# Predictions of a model fitted to DFT for materials that may not exist

Q: What does ML-r2SCAN with HSE06 band edges give for an Au3Cu/diamond (111) Schottky contact (remark: this method failed a lab check)?
A: The electron barrier is 4.06 eV.